orthorhombic DyPdAl intermetallic (#62) | ML-r2SCAN | plasma energy ħω_p 3.49 eV
tetragonal niobium cobalt nickel boride (NbCoNiB2) (#119), (116) slab | ML-r2SCAN | work function φ 4.51 eV
amorphous germanium-antimony-selenium (8 at.% Ge, 33 at.% Sb and 59 at.% Se) | ML-r²SCAN with HSE06's shift (remark: a learned potential made the glass; this method failed a lab check) | estimated E_Tauc 1.39 eV
amorphous Zn-In-Ge-O (cation ratio Zn:In:Ge = 41:40:19) | ML-r²SCAN with HSE06's shift (remark: a learned potential made the glass; this method failed a lab check) | estimated E_Tauc 2.34 eV